Surrogate-model predictions

| crystal | method | remark | W_sep [J/m²] |
|---|---|---|---|
| bcc lithium(110)/cubic FeNi3(111) interface | estimated r²SCAN+rVV10 | - | 2.3 |
| Cmcm HfTe5(010) on P6/mmm NbAu2(11-20) | estimated r²SCAN+rVV10 | - | 1.1 |
| AgMg(110) bonded to M′-fergusonite-structured yttrium tantalate (010) | estimated r²SCAN+rVV10 | this method failed a lab check: a work of adhesion's change between two substrates | 0.8 |
| P4/nmm LaCuOSe(101) on R-3 Y6WO12(11-20) | estimated r²SCAN+rVV10 | - | 1 |
| Chevrel-phase Mo3Te4(10-11)/hexagonal gallium(II) sulfide (0001) interface | estimated r²SCAN+rVV10 | this method failed a lab check: work of separation | 0.2 |
| rhombohedral lithium tantalate (11-20)/monoclinic yttrium tantalate (010) interface | estimated r²SCAN+rVV10 | - | 1.7 |
| hexagonal ruthenium(0001)/rhombohedral KYS2(10-11) interface | estimated r²SCAN+rVV10 | this method failed a lab check: work of separation | 1.3 |
| orthorhombic magnesium silicon nitride (100)/rhombohedral RbTmS2(10-11) interface | estimated r²SCAN+rVV10 | - | 1 |
| hexagonal Pd2Ge(11-21)/orthorhombic silicon diselenide (100) interface | estimated r²SCAN+rVV10 | this method failed a lab check: work of separation | 0.4 |
| orthorhombic SrGd2O4(100)/rhombohedral RbLuO2(0001) interface | estimated r²SCAN+rVV10 | - | 1.2 |
| P4/mcc NbTe4(110) on P42/mnm Ti2N(111) | estimated r²SCAN+rVV10 | - | 2.6 |
| hexagonal ruthenium(0001)/bcc niobium(100) interface | estimated r²SCAN+rVV10 | - | 5.1 |
| cubic Co2MnGa(100)/monoclinic Ni3Sn4(100) interface | estimated r²SCAN+rVV10 | - | 3.6 |
| cubic MgPd(111)/hcp lutetium(0001) interface | estimated r²SCAN+rVV10 | - | 3.4 |
| hexagonal niobium nitride (10-10)/cubic TiPtSn(100) interface | estimated r²SCAN+rVV10 | this method failed a lab check: work of separation | 1.6 |
| body-centered tetragonal indium(001)/rhombohedral KErTe2(10-14) interface | estimated r²SCAN+rVV10 | this method failed a lab check: work of separation | 0.5 |
| tetragonal tungsten disilicide (001)/fluorite calcium fluoride (111) interface | estimated r²SCAN+rVV10 | this method failed a lab check: work of separation | 0.5 |
| iron(110) bonded to litharge-structured lead(II) oxide (001) | estimated r²SCAN+rVV10 | this method failed a lab check: a work of adhesion's change between two substrates | 1.1 |
| CsCl-type NdCd(110)/monoclinic Ni3Sn4(001) interface | estimated r²SCAN+rVV10 | - | 2.1 |
| cubic HfRu(110)/hexagonal boron nitride (0001) interface | estimated r²SCAN+rVV10 | this method failed a lab check: work of separation | 0.7 |
| hexagonal LiPd(10-10)/rhombohedral diyttrium carbide (0001) interface | estimated r²SCAN+rVV10 | - | 3.1 |
| Fd-3m Si(110) on P63/mmc TlInS2(10-12) | estimated r²SCAN+rVV10 | - | 1.4 |
| tantalum nitride (11-20) (P-62m)/cubic holmium monotelluride (100) interface | estimated r²SCAN+rVV10 | - | 1.7 |
| cubic YZn(110)/rhombohedral KTbS2(0001) interface | estimated r²SCAN+rVV10 | this method failed a lab check: work of separation | 0.4 |